ML estimates (not simulated directly).

- Fe6Bi8PdRh (space group P4/mmm): ML-DFT (r2SCAN) Drude plasma frequency 3.13 eV
- YAu2InGa (space group P4/nmm): ML-DFT (r2SCAN) Drude plasma frequency 5.41 eV
- La2AgAu4Ge3 (space group P-4m2): ML-DFT (r2SCAN) Drude plasma frequency 4.07 eV
- SbZn4Ag8 (space group I4/mmm): ML-DFT (r2SCAN) Drude plasma frequency 5.39 eV
- Sc4Ni2GaSi4 (space group C2/m): ML-DFT (r2SCAN) Drude plasma frequency 2.44 eV
- CaMg4ZnIn2 (space group R-3m): ML-DFT (r2SCAN) Drude plasma frequency 4.92 eV
- Hf4RhGa (space group P4/mmm): ML-DFT (r2SCAN) Drude plasma frequency 3.81 eV
- Pd7AuGa2 (space group I4/mmm): ML-DFT (r2SCAN) Drude plasma frequency 4.83 eV
- In2IF2 (space group I4/mmm): ML-r²SCAN+rVV10 Drude plasma frequency 3.36 eV
- HfSi3 (space group Cmcm): ML-DFT (r2SCAN) Drude plasma frequency 4.15 eV
- La10ZnSi5 (space group Fmm2): ML-DFT (r2SCAN) Drude plasma frequency 1.54 eV
- LaHoAu4 (space group F-43m): ML-DFT (r2SCAN) Drude plasma frequency 3.75 eV